These calculated values have been blurred a little, so none is exact

- monoclinic ZrO2 [P21/c], N_O substitution paired with interstitial F: approximate HSE06 (remark: N_O–F_i(+3) can rearrange into a lower defect; the host may rearrange around N_O–F_i(+3); N_O–F_i(0) can rearrange into a lower defect; N_O–F_i can rearrange into a lower defect) (+3/0) level measured from the valence band maximum 2.78 eV
- zircon-type HfSiO4, La on Hf's site next to N on O's site: approximate HSE06 (remark: La_Hf–N_O(+1) has rearranged away from the named sites; the host may rearrange around La_Hf–N_O(+1)) position of the +1/0 level above the VBM 1.87 eV
- HfO2 [Pca21], Mg occupying one Hf site directly beside F substituting for O: approximate HSE06 (remark: the host may rearrange around Mg_Hf(0)) binding energy with pair and constituents neutral 5.26 eV
- diamond, Be substituting for C next to Sn on the C site: approximate HSE06 binding energy (positive if they attract) (Be_C(-2) + Sn_C(0) → Be_C–Sn_C(-2)) -0.96 eV
- SiC [F-43m], S_Si–V_Si complex, q = 0, 3C, unpaired electrons: 2: approximate r2SCAN migration barrier (in all three dimensions) 4.66 eV
- silicon, Bi on Si's site next to interstitial Cl: approximate HSE06 (remark: Bi_Si–Cl_i(+2) is lower with its parts further apart) ε(+2/0) above the valence band maximum 1.01 eV
- hexagonal GaN, Li_Ga substitution paired with Mg replacing a Ga atom: approximate HSE06 (remark: the host may rearrange around Li_Ga–Mg_Ga(0)) binding energy (positive if they attract) (Li_Ga(0) + Mg_Ga(0) → Li_Ga–Mg_Ga(0)) 0.93 eV
- Hf0.5Zr0.5O2 in hafnia's polar orthorhombic form, with Hf and Zr in alternate (001) planes, nearest-neighbor pair of N replacing an O atom and Al substituting for Hf: approximate HSE06 complex binding energy for total charge +3 2.76 eV
- wurtzite AlN, first-neighbour pair formed by the N_i defect and Ga substituting for Al: approximate HSE06 depth of the +1/0 level below the CBM 2.95 eV
- bixbyite Y2O3, aluminum atom occupying an yttrium site paired with an O_i interstitial: approximate HSE06 binding energy (positive if they attract) (Al_Y(+1) + O_i(+1) → Al_Y–O_i(+2)) 0.87 eV
- sphalerite-type CdTe, nearest-neighbour configuration of the V_Te defect and the Na-on-Cd substitution: approximate HSE06 binding energy (positive if they attract) (Na_Cd(-1) + v_Te(+2) → Na_Cd–v_Te(+1)) 0.61 eV
- theta-Al2O3, nearest-neighbor pair of a missing aluminum atom and nitrogen at an oxygen site: approximate HSE06 (remark: N_O–v_Al(+4) may not be converged; N_O–v_Al can rearrange into a lower defect) thermodynamic +4/+3 level above the valence band 0.61 eV